* MnAs2S4 (C2): ML-DFT (r2SCAN) vibrational Helmholtz free energy at 298 K -16 meV atom⁻¹
* VON (P21/c): ML-DFT (r2SCAN) vibrational Helmholtz free energy at 298 K 69 meV atom⁻¹
* SeZrSnO6 (P42nm): ML-r²SCAN+U vibrational Helmholtz free energy at 298 K 40 meV atom⁻¹
* zinc cobalt vanadium oxide ZnCoV4O12 (C2/c): ML-r²SCAN+U vibrational Helmholtz free energy at 298 K 47 meV atom⁻¹
* NaV(PO4)2 (P21/m): ML-DFT (r2SCAN) vibrational Helmholtz free energy at 298 K 68 meV atom⁻¹
* potassium bismuth oxide K3BiO3 (P213): ML-DFT (r2SCAN) vibrational Helmholtz free energy at 298 K -15 meV atom⁻¹
* bismuth magnesium manganese oxide BiMg2MnO6 (R3): ML-r²SCAN+U vibrational Helmholtz free energy at 298 K 44 meV atom⁻¹
* cesium yttrium palladium oxide CsYPdO3 (P-6m2): ML-DFT (r2SCAN) vibrational Helmholtz free energy at 298 K 7 meV atom⁻¹